Estimated by a model fitted to DFT

Formula  Theory  Remark  Result
P63/mmc Os(10-10) on I-42d CuInSe2(110)  surrogate r2SCAN+rVV10  this method failed a lab check: work of separation  separation work 2.19 J/m²
Pd7Se2(001)/Pd(100)  surrogate r2SCAN+rVV10  -  separation work 3.01 J/m²
MoC(11-20)/TaNi3(001)  surrogate r2SCAN+rVV10  -  separation work 4.41 J/m²
Nb3Sn(100)/HoTe(100)  surrogate r2SCAN+rVV10  -  separation work 1.87 J/m²
P63/mmc Zr2InN(0001) on Pm-3m PrCd(111)  surrogate r2SCAN+rVV10  -  separation work 2.43 J/m²
WB2(0001)/Pd4S(001)  surrogate r2SCAN+rVV10  -  separation work 5 J/m²
Immm Rb2PtS2(011) on P63mc GaN(10-10)  surrogate r2SCAN+rVV10  -  separation work 0.56 J/m²
Re(10-11)/Y2BiO2(103)  surrogate r2SCAN+rVV10  -  separation work 2.21 J/m²
TaO2(110)/Rb2SnCl6(100)  surrogate r2SCAN+rVV10  this method failed a lab check: work of separation  separation work 0.74 J/m²
CuAu(101)/In(001)  surrogate r2SCAN+rVV10  -  separation work 1.84 J/m²
Ti5Al2C3(0001)/BaZnOS(010)  surrogate r2SCAN+rVV10  this method failed a lab check: work of separation  separation work 1.7 J/m²
PtAl(111)/cubic ZnS(111)A  surrogate r2SCAN+rVV10  this method failed a lab check: work of separation  separation work 1.45 J/m²
PtSn(10-11)/Nb(110)  surrogate r2SCAN+rVV10  -  separation work 3.5 J/m²
Al(111)/ζ-Fe2N-type Mo2C(101) stack  surrogate r2SCAN+rVV10  this method has passed no lab check, and failed one on pairs that react  ideal work of separation (W_sep) 3.43 J/m²
Cr3C2(001)/AlGaAs2(112) [zincblende (110)]  surrogate r2SCAN+rVV10  this method failed a lab check: work of separation  separation work 2.78 J/m²
P-62m TaN(10-10) on Pm-3m NdB6(111)  surrogate r2SCAN+rVV10  -  separation work 3.34 J/m²
GdSb(100)/GaS(0001)  surrogate r2SCAN+rVV10  this method failed a lab check: work of separation  separation work 0.9 J/m²
Pm-3m VIr3(110) on I4/mmm Na2HgO2(110)  surrogate r2SCAN+rVV10  this method failed a lab check: work of separation  separation work 2.67 J/m²
Hf(0001)/olivine-type BeAl2O4(100) stack  surrogate r2SCAN+rVV10  this method failed a lab check: a work of adhesion's change between two substrates  ideal work of separation (W_sep) 2.17 J/m²
P63/mmc Hf(10-11) on P4/nmm AcOBr(001)  surrogate r2SCAN+rVV10  this method failed a lab check: work of separation  separation work 0.57 J/m²
Pd13Te3(100)/YNiSb(100)  surrogate r2SCAN+rVV10  this method failed a lab check: work of separation  separation work 2.6 J/m²
Mo3Ga(111)/BAs(111)A  surrogate r2SCAN+rVV10  this method failed a lab check: work of separation  separation work 3.69 J/m²
CuS2(100)/MgAl2O4(100)  surrogate r2SCAN+rVV10  this method failed a lab check: work of separation  separation work 0.96 J/m²
NdMg2(110)/RbBr(110)  surrogate r2SCAN+rVV10  this method failed a lab check: work of separation  separation work 0.49 J/m²